Learned estimates of DFT results (not first-principles results):

## beryllium aluminum nitride (Be3Al2N4) in P6_3/mmc, O_N
an ML model of the study of a defect (r2SCAN, against HSE06's band edges) results
remark: further charges may be stable
formation energy of the defect with the Fermi level at mid-gap, under growth conditions that favour it: -0.15 eV

## crystalline MoScN2/ZrO2 interface
ML-DFT-r2SCAN results
remark: a learned potential made the glass; this method failed a lab check
Φm,eff: 3.66 eV

## copper titanium selenide (Cu4TiSe4) in I-42m, (001) surface
ML-DFT-r2SCAN results
specific surface energy: 0.38 J/m^2

## Sr3CaTe4 in P-43m, Te on Ca's site
ML-r2SCAN+rVV10 with HSE06 band edges results
remark: further charges may be stable
trap level Et − Ev (0/+): 0.72 eV

## Zr2Pt2Ti intermetallic in P4/mbm
ML-DFT-r2SCAN results
plasma frequency: 2.95 eV

## PbSnO3/BaxCa1−xZrO3 (x = 0.5) on PrScO3(001)
an ML model of a dielectric-dependent hybrid+SOC results
remark: this method failed a lab check
conduction-band edge of the second layer above that of the first layer: 1.55 eV

## Mg(0001)–ML h-BN interface
ML-r2SCAN+rVV10 results
unrelaxed work of separation W_sep: 0.19 J/m^2

## Y2CoO3(SeO4) in Pbcm, (010) surface, from the bulk band edges
ML-r2SCAN+U+rVV10 results
ionisation energy: 5.97 eV

## SrHf0.75Ti0.25O3/LaSc0.75Lu0.25O3 on BaZr0.75Sn0.25O3(001)
an ML model of a dielectric-dependent hybrid+SOC results
remark: this method failed a lab check
conduction-band edge of the second layer above that of the first layer: 1.67 eV

## hexagonal TaB2(10-11)/orthorhombic RbO(011) interface
ML-r2SCAN+rVV10 with HSE06 band edges results
remark: this method failed a lab check
Schottky barrier to the conduction band: 2.65 eV

## Y2AlTe in R-3m
ML-DFT-r2SCAN results
formation energy: -0.91 eV per atom

## amorphous 77.3ZnO-10.5Y2O3-12.2TiO2 (mol%)
ML-r2SCAN+rVV10 results
remark: a learned potential made the glass
Young's modulus E: 97 GPa

## copper molybdenum oxide (CuMo2O7) in P2_1/c, v_Cu^×, μ_Cu at the Cu-rich limit
ML-DFT-r2SCAN results
formation energy: 3.87 eV

## tetragonal MoO2(100) on Al5Ge4(001) (P4_12_12)
ML-r2SCAN+rVV10 results
remark: this method failed a lab check
work of separation: 1.83 J/m^2

## TiSn23Ge8Se32 in P3
ML-r2SCAN+rVV10 results
formation energy: -0.40 eV per atom

## platinum iodide (Pt8I) in I4/mmm
ML-DFT-r2SCAN results
plasma frequency: 4.41 eV

## amorphous Hf0.57Sr0.43O0.236N0.889
ML-r2SCAN+rVV10 results
remark: a learned potential made the glass
density (d): 7.30 g cm⁻³

## NbMoGaPd2 in Pmmn
ML-DFT-r2SCAN results
B0: 199 GPa

## AuCu/HfO2 interface, interfacial oxygen 4.5 nm⁻²
ML-DFT-r2SCAN results
remark: a learned potential made the glass
unrelaxed work of separation: 2.76 J/m^2

## amorphous Te69Si20Ti8Al3 oxide
ML-DFT-r2SCAN results
remark: a learned potential made the glass
εs: 16.5

## ordered ZnTe0.5Se0.5 in Cm, Cr_Zn
ML-DFT-HSE06 results
remark: further charges may be stable
trap level Et − Ev (−/0): 1.50 eV

## amorphous Si0.81Sr0.19O1.576N0.156
an ML model of a learned potential results
mass per unit volume: 2.77 g cm⁻³

## nickel thorium oxide (Ni2Th7O12) in Cmmm
ML-DFT-r2SCAN results
formation energy: -3.50 eV per atom

## SO2 bilayer
ML-r2SCAN+rVV10 results
remark: this method failed a lab check
work of separation: 0.193 J/m^2

## lithium tantalum oxide (Li2TaO3) in Pc
ML-DFT-r2SCAN results
ε∞: 5.77

## amorphous 64SiO2-36WO3 (mol%)
ML-r2SCAN+rVV10 results
remark: a learned potential made the glass
Young's modulus E: 46.9 GPa

## amorphous La24Sn75Se1
ML-DFT-r2SCAN results
remark: a learned potential made the glass
εs: 23.3

## tetragonal BaNb7O9(001) on SnSe(010) (Cmcm)
ML-r2SCAN+rVV10 results
remark: this method failed a lab check
work of separation: 0.73 J/m^2

## amorphous Mg42Al36Ta22 oxide
ML-DFT-r2SCAN results
remark: a learned potential made the glass
E_form: -2.99 eV per atom

## C10H15LiSe2S in P-1
ML-r2SCAN+rVV10 results
me*: 3.3 mₑ

## amorphous 65.8B2O3-29.1SiO2-5.1Na2O (mol%)
ML-r2SCAN+rVV10 results
remark: a learned potential made the glass
E_form: -2.62 eV per atom

## thorium barium sulfide (ThBa2S4) in P2/c, v_S^×, μ_S at the S-rich limit
ML-HSE06+D3 results
formation energy: 4.68 eV